Estimated by a model fitted to DFT

## Fm-3m YN(100) on P63mc CdS(10-10)
ML-r2SCAN+rVV10 results
work of separation: 0.9 J m-2

## P63/mmc Os(0001) on P6222 NbSi2(10-10)
ML-r2SCAN+rVV10 results
work of separation: 4.4 J m-2

## tetragonal Nb5Si3(100) deposited on scheelite-type ZrGeO4(001)
ML-r2SCAN+rVV10 results
remark: this method failed a lab check: work of separation
work of separation: 1.81 J m-2

## rhombohedral Sb(0001) deposited on hexagonal Zr5Al3C(0001)
ML-r2SCAN+rVV10 results
work of separation: 1.95 J m-2